# Estimates from a network trained on simulations for materials that may not exist

compound & symmetry & method & imaginary part of the dielectric constant due to interband transitions at 5 eV \\
\hline
Al6Zn5 & C2/m & ML-r2SCAN meta-GGA & 1.91 \\
Mg2Rh2Y & P4/mbm & ML-r2SCAN meta-GGA & 6.39 \\
triclinic Ni$_7$PdPt$_3$ & P1, no. 1 & ML-r2SCAN meta-GGA & 5.44 \\
cubic VTi$_4$ & Im-3m, no. 229 & ML-r2SCAN meta-GGA & 7.10 \\
trigonal AuTl$_2$Te$_4$ & P3m1, no. 156 & ML-r2SCAN+rVV10 & 6.34 \\
orthorhombic BaMg$_2$Au$_4$Ge & Imm2, no. 44 & ML-r2SCAN meta-GGA & 4.73 \\
Sc4BiSb3AsP5 & P-43m & ML-r2SCAN+rVV10 & 9.4 \\
tetragonal La$_2$Ni$_3$SnGe$_4$ & P-4m2, no. 115 & ML-r2SCAN meta-GGA & 10.4 \\
Ba2Au4InCu3 & P-4m2 & ML-r2SCAN meta-GGA & 5.06 \\
hexagonal Sc$_2$RhGe$_3$ & P6/mmm, no. 191 & ML-r2SCAN meta-GGA & 9.8 \\
Co3TeIn2 & P4/mmm & ML-r2SCAN meta-GGA & 11.0 \\
orthorhombic Y$_4$NiSnRh$_2$ & Pmm2, no. 25 & ML-r2SCAN meta-GGA & 6.76 \\
cubic Y$_4$Ir$_7$Si$_6$ & Im-3m, no. 229 & ML-r2SCAN meta-GGA & 11.2 \\
PtAuZnGa3 & P4/nmm & ML-r2SCAN meta-GGA & 5.52 \\
orthorhombic BaCaAuGe & Amm2, no. 38 & ML-r2SCAN meta-GGA & 5.78 \\
tetragonal ScRh$_2$GaAs & P4/nmm, no. 129 & ML-r2SCAN meta-GGA & 7.43 \\
NiBiAs2 & C2/m & ML-r2SCAN meta-GGA & 8.27 \\
monoclinic Sc$_2$Y$_2$N$_3$ & C2/m, no. 12 & ML-r2SCAN meta-GGA & 5.68 \\
monoclinic La$_6$Ga$_4$Ge$_2$Rh$_3$ & C2/m, no. 12 & ML-r2SCAN meta-GGA & 7.92 \\
Ca2Mg6ZnB & R-3m & ML-r2SCAN meta-GGA & 2.21 \\
Sc4ErBi3 & Pm-3m & ML-r2SCAN+rVV10 & 10.0 \\
Nb3AuN & R3 & ML-r2SCAN meta-GGA & 9.7 \\
tetragonal La$_3$Al$_3$Co$_9$Sn$_2$ & P4/nmm, no. 129 & ML-r2SCAN meta-GGA & 8.00 \\
Mg4CoAg14Ge4 & R-3c & ML-r2SCAN meta-GGA & 4.01 \\